Estimated by a model fitted to DFT

Formula & Symmetry & System & Functional & Migration barrier [eV] \\
\hline
tetragonal ZrO$_{2}$ & No. 137 & interstitial iron (Fe$_\text{i}$) diffusion, q=+2 & estimated r2SCAN & 2.25 \\